formula	space group	theory	Poisson ratio
ZnIrIn2	Cmcm	ML-r²SCAN	0.349
Cu$_6$Ni$_9$Pt$_5$	Cm, monoclinic	ML-r²SCAN	0.333
Sc$_6$NiSn$_2$	P-62m, hexagonal	ML-r²SCAN	0.273
HoNaPo$_2$	P-42$_1$m, tetragonal	ML-r2SCAN+rVV10	0.249
V4ZnC2As	R3	ML-r²SCAN	0.253
MnPPtPd	F-43m	ML-r²SCAN	0.420
CoNiPdPt	P-1, triclinic	ML-r²SCAN	0.330
Ta$_2$Rh$_3$Zn	P-3m1, trigonal	ML-r²SCAN	0.423
Y$_4$Zn$_8$Ga$_3$Si$_2$Au$_3$	P1, triclinic	ML-r²SCAN	0.294
Tl$_2$Bi$_4$SbRhBr$_7$	C2/m, monoclinic	ML-r2SCAN+rVV10	0.332
Sr$_3$ZnRuO$_6$	C2/c, monoclinic	ML-r²SCAN	0.300
Ruddlesden–Popper Rb$_2$La$_2$Ti$_3$O$_{10}$	-	ML-r²SCAN	0.271
HgAs$_2$	Pna2$_1$, orthorhombic	ML-r2SCAN+rVV10	0.302
Ti$_5$Co$_3$	P4/mmm, tetragonal	ML-r²SCAN	0.263
La$_8$Ti$_6$Ni$_3$Ag$_2$Pd	Ibam, orthorhombic	ML-r²SCAN	0.353
UPtP	Pnma, orthorhombic	ML-r²SCAN	0.326
Y$_4$GeTe$_2$Se	P2/m, monoclinic	ML-r2SCAN+rVV10	0.241
ThCr2Si2-type Co2NdP2	-	ML-r²SCAN	0.229
ZrP	P6$_3$/mmc, hexagonal	ML-r²SCAN	0.248
TiCoPdAl	F-43m, cubic	ML-r²SCAN	0.300
Ba2Sr5Sb3O2	I4/mmm	ML-r2SCAN+rVV10	0.251
Ni$_{13}$Al$_3$	Amm2, orthorhombic	ML-r²SCAN	0.300
Sr$_3$Ga$_2$Al$_2$	Immm, orthorhombic	ML-r²SCAN	0.238
Ti$_2$CuGe$_4$	Cmcm, orthorhombic	ML-r²SCAN	0.228
Se$_4$Mn$_3$Rh	P4/mmm, tetragonal	ML-r²SCAN	0.277
Mg$_5$RhPd$_4$	P4/mmm, tetragonal	ML-r²SCAN	0.329
SrCa$_3$Sc$_2$	P4mm, tetragonal	ML-r²SCAN	0.262
YRbSiTe2S2	P-1	ML-r2SCAN+rVV10	0.261
ZnSiTeO$_6$	P2$_1$2$_1$2$_1$, orthorhombic	ML-r²SCAN	0.294
Mg$_6$MnAl$_4$VNi$_6$	C2/m, monoclinic	ML-r²SCAN	0.260
TiIr$_6$Ga$_5$	Immm, orthorhombic	ML-r²SCAN	0.350
Ba$_6$AgIn	I4/mmm, tetragonal	ML-r²SCAN	0.241